Machine-learning estimates, not calculations

Compound & Symmetry & System & Method & Result \\
\hline
CaF₂ & Fm3̄m & oxygen-for-fluorine substitution paired with a sulfur-for-fluorine substitution (OF–SF) & ML-HSE06 & binding energy (positive if they attract) (O_F(0) + S_F(+3) → O_F–S_F(+3)) 2.22 eV \\
c-BN & - & lanthanum-for-boron substitution paired with interstitial chlorine (La_B–Clᵢ) & ML-predicted HSE06 & binding energy (positive if they attract) (La_B(0) + Cl_i(-1) → La_B–Cl_i(-1)) 1.17 eV \\
monoclinic Ga₂O₃ & - & cadmium-for-gallium substitution paired with a titanium-for-gallium substitution (CdGa–TiGa) & surrogate HSE06 & binding energy (positive if they attract) (Cd_Ga(-1) + Ti_Ga(+1) → Cd_Ga–Ti_Ga(0)) 0.62 eV \\
GaN & - & tungsten-for-gallium substitution paired with interstitial hydrogen (W_Ga–Hᵢ) & ML-predicted HSE06 & binding energy (positive if they attract) (W_Ga(+1) + H_i(-1) → W_Ga–H_i(0)) 1.39 eV \\
wurtzite AlN & P63mc & Cl on N's site next to Ti on Al's site & ML-estimated HSE06 & binding energy (positive if they attract) (Cl_N(+2) + Ti_Al(+1) → Cl_N–Ti_Al(+3)) -1.12 eV \\
cubic O₃Y₂ & - & carbon-for-oxygen substitution paired with a nitrogen-for-oxygen substitution (CO–NO) & surrogate HSE06 & binding energy (positive if they attract) (between neutral defects) 2.51 eV \\
hexagonal La₂O₃ & - & chlorine-for-oxygen substitution paired with a lanthanum vacancy (ClO–VLa) & ML-estimated HSE06 & binding energy (positive if they attract) (between neutral defects) 5.76 eV \\
GaInO₄Zn & P2/m & beryllium-for-zinc substitution paired with an oxygen vacancy (BeZn–VO), long-range-ordered alloy & ML-predicted HSE06 & binding energy (positive if they attract) (between neutral defects) -0.05 eV \\